{"formula": "Ba₂NaGdO₄", "sg": "P4/mmm, #123", "xc": "ML-r2SCAN", "predicted least direct gap slope with log volume [eV]": 1.21}
{"formula": "LiTl₄AlTe₈", "sg": "P4̄2m, #111", "xc": "ML-r2SCAN+rVV10", "predicted least direct gap slope with log volume [eV]": -0.16}
{"formula": "Mn₂Cr₄Cu₅Ni₃B₂O₂₄", "sg": "P1̄, #2", "xc": "ML-r2SCAN+U", "predicted least direct gap slope with log volume [eV]": 0.49}
{"formula": "Ca2InIr2O8", "sg": "Pmna", "xc": "ML-r2SCAN+U", "predicted least direct gap slope with log volume [eV]": 0.09}
{"formula": "CdIn₂SiN₄", "sg": "I4̄2m, #121", "xc": "ML-r2SCAN+rVV10", "predicted least direct gap slope with log volume [eV]": -4.73}
{"formula": "Cr₁₅Cu₂P₇Br₇O₃₂", "sg": "P2/m, #10", "xc": "ML-r2SCAN+U", "predicted least direct gap slope with log volume [eV]": 0.80}
{"formula": "Zr₂MnNi₃O₁₀", "sg": "C2/c, #15", "xc": "ML-r2SCAN+U", "predicted least direct gap slope with log volume [eV]": -0.43}
{"formula": "Y₆CaI₁₀", "sg": "P1̄, #2", "xc": "ML-r2SCAN+rVV10", "predicted least direct gap slope with log volume [eV]": 1.20}
{"formula": "MgSr₂O₅", "sg": "Pbam, #55", "xc": "ML-r2SCAN+U", "predicted least direct gap slope with log volume [eV]": -1.84}
{"formula": "Sb₂OSe", "sg": "P2₁/m, #11", "xc": "ML-r2SCAN", "predicted least direct gap slope with log volume [eV]": 2.29}
{"formula": "Ba2Au2S3", "sg": "C2/m", "xc": "ML-r2SCAN+rVV10", "predicted least direct gap slope with log volume [eV]": 1.42}
{"formula": "Na₃Y(BO₃)₂", "sg": "P2₁/c, #14", "xc": "ML-r2SCAN", "predicted least direct gap slope with log volume [eV]": -5.69}
{"formula": "SrBiAlO₄", "sg": "Cmcm, #63", "xc": "ML-r2SCAN", "predicted least direct gap slope with log volume [eV]": 0.37}
{"formula": "ReAs₄", "sg": "Pbca, #61", "xc": "ML-r2SCAN", "predicted least direct gap slope with log volume [eV]": -0.81}
{"formula": "C₆H₆KNaO₇", "sg": "P1̄, #2", "xc": "ML-r2SCAN+rVV10", "predicted least direct gap slope with log volume [eV]": 0.72}
{"formula": "V₆NiO₁₆", "sg": "Amm2, #38", "xc": "ML-r2SCAN", "predicted least direct gap slope with log volume [eV]": 2.14}